- In31VN32 (space group Pm-3m): ML-DFT-r2SCAN optical absorption per unit volume of a small spherical particle in water between 400 and 700 nm 4.64 μm²/μm³
- hexagonal Mn7Ru13 (space group #178): ML-DFT-r2SCAN −Re(ε)/Im(ε) at a wavelength of 633 nm 0.19
- Cd2YRuO6 (space group P21/c): ML-DFT-r2SCAN average phonon wavenumber 307 cm^-1
- trigonal CoO2 (space group #164): ML-r²SCAN+U+rVV10 effective mass of conduction electrons within the a–b plane 2.83 m_0
- tetragonal CuGa4 (space group #87): ML-DFT-r2SCAN ħω_p (max) 9.54 eV
- monoclinic Ca2Cu2Mg (space group #15): ML-DFT-r2SCAN elastic constant C11 64 GPa
- monoclinic C6H4ClBrO (space group #14): ML-r²SCAN+rVV10 shifted to the HSE06 gap long-wavelength birefringence 0.33
- a-Ag0.14Ga0.08Ge0.07Te0.71: ML-r²SCAN+rVV10 (remark: a learned potential made the glass) mean coordination number (MCN) 3.3